Approximate values from a learned model for possibly hypothetical materials (not simulated directly):

At the ML-DFT (r2SCAN) level, Y9Mn3Al5S24 in Pbam shows a mean lattice thermal conductivity with one isotope of each element at 300 K by the Boltzmann equation in r2SCAN of 1.66 W/(m K).

At the ML-r2SCAN+rVV10 level, K2CuBr5 in #107 (at a temperature of 300 K) shows an isotopically pure lattice thermal conductivity of 0.41 W/(m K).